Machine-learning estimates for materials that may not exist (not simulated directly)

Crystal & Symmetry & Theory & Result \\
\hline
Ti5Al2Bi & I4/mcm & ML-r2SCAN & imaginary part of the interband dielectric function at 2 eV 17.8 \\
BaLaPt2Pb2 & P-3m1 & ML-r2SCAN & single-crystal elastic constant C12 73 GPa \\
LaMgGa3NiAu4 & Cmmm & ML-r2SCAN & L* (CIELAB colour) 81.2 \\
TaV21Cr7W3 & Cmcm & ML-r2SCAN & first (lowest) plasmon energy 11.1 eV \\
Mg5RuIn4 & Imma & ML-r2SCAN & P(E_F) -1 % \\
Ti3FeB5 & Imma & ML-r2SCAN & ρ_calc 5.06 g cm⁻³ \\
BeIr3 & P-1 & ML-r2SCAN & bulk modulus of elasticity 308 GPa \\
La2YAu3O6 & Pmn21 & ML-r²SCAN+rVV10 and r²SCAN & largest thin-film piezoelectric coefficient e_31,f 0.183 C/m2 \\